Estimates, from a fitted model

For each compound: ML-estimated compression modulus [GPa]; ML-estimated thermal conductivity [W/(cm K)]; ML-estimated melting point [K]
MnTeS: 45.2 0.0192 1100
Tl4V4GeO14: 42.3 0.0113 940
Au5P2: 99 0.187 920
HoBiTe: 65 0.145 1600
Pd2AlC: 166 0.230 1500
Mg3Co3N [Fd-3m]: 122 0.067 1300
SrB6Au12: 144 0.226 1300
EuCo2Sb2 [I4/mmm]: 46.0 0.094 1400
Ba0.99Ca0.01MoS4: 30.3 0.0169 1300
LaPNi: 102 0.081 1700
K2CoNi3F10: 73 0.0286 1300
SrSc2Ge2O8: 103 0.0247 1800
YAgGe: 93 0.0244 1800
BPd: 209 0.395 1500
CaBr6: 9.8 0.0073 420
SmNiSb3: 86 0.111 1300